crystal  symmetry  method  Im ε_inter at ħω = 5 eV
As2GeSeY4  No. 119  ML-r2SCAN meta-GGA  9
MnFeCuGa  F-43m  ML-r2SCAN meta-GGA  8.3
Ni4RuTi5  No. 123  ML-r2SCAN meta-GGA  11
Ca3Ge2In3Ir  No. 147  ML-r2SCAN meta-GGA  6.6
Ag14Au6Ba3Bi3  No. 156  ML-r2SCAN meta-GGA  4.9
ordered Ta0.875Nb0.125  No. 166  ML-r2SCAN meta-GGA  17
LaN6Zr2  No. 191  ML-r2SCAN meta-GGA  4.3
Hf5Al4NiRh2Au2  P-62m  ML-r2SCAN meta-GGA  10